Estimated by a model fitted to DFT

ML-predicted r2SCAN+rVV10 predicts that a γ′-Cu3Al(001)/cubic MgPd(100) stack has a W_sep of 3.14 J/m^2. ML-predicted r2SCAN+rVV10 gives a cubic Ir(100)/tetragonal MoSi2(001) stack a W_sep of 5.25 J/m^2. ML-predicted r2SCAN+rVV10 gives an orthorhombic PtGe2(101)/hexagonal TaB2(10-12) stack a W_sep of 3.11 J/m^2. ML-predicted r2SCAN+rVV10 predicts that a perovskite Ti3AlC(110)/MAX-phase Ti2AlN(0001) stack has a W_sep of 4.32 J/m^2. ML-predicted r2SCAN+rVV10 gives a cubic PbTe(100)/skutterudite IrSb3(110) stack a W_sep of 0.88 J/m^2. ML-predicted r2SCAN+rVV10 gives P6/mmm MgB2(10-10) on Pnnm CaBr2(010) (remark: this method failed a lab check: work of separation) a W_sep of 0.59 J/m^2. ML-predicted r2SCAN+rVV10 predicts that a tetragonal Ba2HfS4(001)/orthorhombic K2PtS2(001) stack has a W_sep of 0.43 J/m^2. ML-predicted r2SCAN+rVV10 gives a cubic Ir(110)/rhombohedral AgInO2(01-12) stack (remark: this method failed a lab check: work of separation) a W_sep of 2.03 J/m^2. ML-predicted r2SCAN+rVV10 predicts that a hexagonal Ni3N(0001)/hexagonal Ti2GaC(0001) stack has a W_sep of 5.79 J/m^2. ML-predicted r2SCAN+rVV10 predicts that a cubic NbC(100)/cubic V3Sb(100) stack has a W_sep of 2.87 J/m^2. ML-predicted r2SCAN+rVV10 gives a cubic PrB6(111)/tetragonal Ba2SnO4(001) stack (remark: this method failed a lab check: work of separation) a W_sep of 0.75 J/m^2. ML-predicted r2SCAN+rVV10 predicts that an orthorhombic TiSi(001)/tetragonal Bi2O2Se(112) stack (remark: this method failed a lab check: work of separation) has a W_sep of 1.64 J/m^2. ML-predicted r2SCAN+rVV10 gives Fm-3m ThN(100) on Fm-3m Co(111) a W_sep of 2.87 J/m^2. ML-predicted r2SCAN+rVV10 predicts that a L-Mg2NF(101)/rhombohedral RbDyO2(10-11) stack has a W_sep of 0.8 J/m^2. ML-predicted r2SCAN+rVV10 gives P6/mmm FeSn(10-10) on P3121 Se(10-10) (remark: this method failed a lab check: work of separation) a W_sep of 1.82 J/m^2. ML-predicted r2SCAN+rVV10 predicts that a spinel MgSc2S4(100)/rock-salt KI(100) stack has a W_sep of 0.29 J/m^2.